A fitted model's guesses for possibly hypothetical materials (not calculations):

With ML-r2SCAN+rVV10, we obtain for titanium ditelluride (0001) (P-3m1) with a V3B4(001) (Immm) overlayer (remark: this method failed a lab check) a work of separation of 1.99 J/m².

Calculations on the (150) orthorhombic Ca2CdAs2 surface [Cmc2_1] with ML-r2SCAN yield a surface energy γ of 0.77 J/m².